Machine-learning estimates, not calculations

{"compound": "tetragonal Cr₅B₃(112)/trigonal Ag₂F(011̄1)", "method": "surrogate r2SCAN+rVV10", "work of separation per unit area [J m⁻²]": 3}
{"compound": "trigonal Ta₂C(0001)/rhombohedral CrI₃(0001)", "method": "surrogate r2SCAN+rVV10", "remark": "this method failed a lab check: work of separation", "work of separation per unit area [J m⁻²]": 1.4}
{"compound": "ZrSi2-type HfGe₂(010)/cubic ScF₃(100)", "method": "surrogate r2SCAN+rVV10", "remark": "this method failed a lab check: work of separation", "work of separation per unit area [J m⁻²]": 0.9}
{"compound": "AlB2-type YbSi₂(112̄1)/tetragonal SrO₂(001)", "method": "surrogate r2SCAN+rVV10", "remark": "this method failed a lab check: work of separation", "work of separation per unit area [J m⁻²]": 2.2}
{"compound": "I41/amd LuVO4(110) on P4/mbm RbAlF4(100)", "method": "surrogate r2SCAN+rVV10", "work of separation per unit area [J m⁻²]": 1}
{"compound": "tetragonal SnO₂(101)/orthorhombic Al₄CO₄(010)", "method": "surrogate r2SCAN+rVV10", "work of separation per unit area [J m⁻²]": 2.2}
{"compound": "Fm-3m LaBi(100) on Pnma NiGe(001)", "method": "surrogate r2SCAN+rVV10", "work of separation per unit area [J m⁻²]": 1.3}
{"compound": "Immm K2PtS2(001) on Fm-3m NaCl(100)", "method": "surrogate r2SCAN+rVV10", "work of separation per unit area [J m⁻²]": 0.3}